Properties predicted by machine learning for real and hypothetical materials (not first-principles results).

| Compound | Method | Remark | Schottky barrier to the conduction band [eV] |
|---|---|---|---|
| monolayer PbI2 supported on Bi (0001) | ML-r²SCAN+rVV10 with HSE06 band edges | this method failed a lab check | -0.09 |
| monolayer SnSe on AuAl2(111) | ML-r²SCAN+rVV10 with HSE06 band edges | this method failed a lab check | 0.67 |
| monolayer HfSe2 supported on CoSi2 (110) | ML-r²SCAN+rVV10 with HSE06 band edges | this method failed a lab check | 0.30 |
| monolayer GaSe supported on TiN (100) | ML-r²SCAN+rVV10 with HSE06 band edges | this method failed a lab check | 0.26 |
| monolayer HfS2 supported on Ni (110) | ML-r²SCAN+rVV10 with HSE06 band edges | this method failed a lab check | 0.42 |
| monolayer MoSe2 supported on NbN (100) | ML-r²SCAN+rVV10 with HSE06 band edges | this method failed a lab check | 0.33 |
| monolayer GaS supported on Cu (111) | ML-r²SCAN+rVV10 with HSE06 band edges | this method failed a lab check | 0.55 |
| monolayer WSSe (Se side down) supported on Sb (0001) | ML-r²SCAN+rVV10 with HSE06 band edges | this method failed a lab check | 0.78 |
| monolayer MoS2 supported on ZrSiS | ML-r²SCAN+rVV10 with HSE06 band edges | this method failed a lab check | 0.74 |
| monolayer PdSe2 supported on TiN (100) | ML-r²SCAN+rVV10 with HSE06 band edges | this method failed a lab check | 0.66 |
| monolayer α-In2Se3 (tetrahedral In down) supported on AuAl2 (111) | ML-r²SCAN+rVV10 with HSE06 band edges | this method failed a lab check | 0.15 |
| monolayer Sb2Te3 supported on CoSi2 (111) | ML-r²SCAN+rVV10 with HSE06 band edges | this method failed a lab check | -0.03 |
| monolayer BiOCl supported on Os (0001) | ML-r²SCAN+rVV10 with HSE06 band edges | this method failed a lab check | -0.11 |
| monolayer MoSe2 on ZrSiS | ML-r²SCAN+rVV10 with HSE06 band edges | this method failed a lab check | 1.06 |
| monolayer h-BN supported on Ga (010) | ML-r²SCAN+rVV10 with HSE06 band edges | this method failed a lab check | 3.26 |
| monolayer GaTe on Ir(111) | ML-r²SCAN+rVV10 with HSE06 band edges | this method failed a lab check | 0.82 |
| monolayer SnS supported on Tl (0001) | ML-r²SCAN+rVV10 with HSE06 band edges | this method failed a lab check | 0.63 |
| monolayer HfS2 supported on Ti2CCl2 | ML-r²SCAN+rVV10 with HSE06 band edges | this method failed a lab check | 0.25 |
| monolayer ZrS2 supported on Mo (110) | ML-r²SCAN+rVV10 with HSE06 band edges | this method failed a lab check | 0.55 |
| monolayer WSi2N4 on Zn(0001) | ML-r²SCAN+rVV10 with HSE06 band edges | this method failed a lab check | 0.96 |
| monolayer Bi2Te3 supported on PtTe2 | ML-r²SCAN+rVV10 with HSE06 band edges | this method failed a lab check | -0.56 |
| monolayer BiOI supported on Cu3Au (111) | ML-r²SCAN+rVV10 with HSE06 band edges | this method failed a lab check | -0.45 |
| monolayer PtSe2 supported on Ag (110) | ML-r²SCAN+rVV10 with HSE06 band edges | this method failed a lab check | 0.70 |
| monolayer phosphorene on Mo(111) | ML-r²SCAN+rVV10 with HSE06 band edges | this method failed a lab check | 0.85 |